1. Au3EuLa2Br12Cl6 (P-1): ML-r2SCAN+rVV10 mean electron mass 10.1 m_e
2. SrFeS4 (P21/c): ML-HSE predicted band gap 2.11 eV
3. AgGa2AsSe2 (I-4m2), Cr on Ga's site: ML-r2SCAN+rVV10 with HSE06 band edges (remark: further charges may be stable) transition level above valence band (0/-1) 0.75 eV
4. monolayer SnS on Ti(0001): ML-r2SCAN+rVV10 unrelaxed work of separation 4.99 J/m²